# Values estimated by a neural network for real and hypothetical materials (not calculations)

compound & symmetry & case & functional & site-exchange energy for two neighboring atoms [eV] \\
\hline
NiTi$_{3}$S$_{6}$ & R-3 & nickel–titanium anti-site defect pair, charge: 0 & ML-r²SCAN & 0.99 \\
Al$_{2}$CO$_{5}$ & Pnnm & aluminum–carbon anti-site defect pair, charge: 0 & ML-r²SCAN & 3.50 \\
Si$_{3}$C & P-4m2 & carbon–silicon anti-site defect pair, charge: 0 & ML-r²SCAN & -0.73 \\
NbVN & Pnma & V and Nb on each other's sites, charge: 0 & ML-r²SCAN & 0.78 \\
Sr$_{2}$AlGe & Amm2 & strontium–germanium anti-site defect pair, charge: 0 & ML-r²SCAN & 3.64 \\
Mg2Al & Pnma & Al and Mg on each other's sites, charge: 0 & ML-r²SCAN & 0.49 \\
La$_{3}$YLu$_{3}$Al$_{9}$Ga$_{2}$ & Immm & gallium–lanthanum anti-site defect pair, charge: 0 & ML-r²SCAN & 2.59 \\
CuRuGe2 & Cmcm & Ru and Ge on each other's sites, charge: 0 & ML-r²SCAN & 2.32 \\
ordered BeSn$_{0.5}$Ge$_{0.5}$P$_{2}$ & C2/c & tin–beryllium anti-site defect pair, charge: 0 & ML-r²SCAN+rVV10 & 1.23 \\
Al$_{2}$GeO$_{4}$(OH)$_{2}$ & Pna2$_{1}$ & aluminum–oxygen anti-site defect pair, charge: 0 & ML-r²SCAN & 11.75 \\
CuMn$_{2}$WN$_{4}$ & I-4 & manganese–tungsten anti-site defect pair, charge: 0 & ML-r²SCAN & 2.21 \\